Properties predicted by machine learning

With an ML model of a dielectric-dependent hybrid+SOC, we obtain for the junction between BiInO3 and Sr0.5Ba0.5ZrO3, strained to YInO3 (001) (remark: this method failed a lab check) a hole barrier from the first layer into the second of 1.17 eV.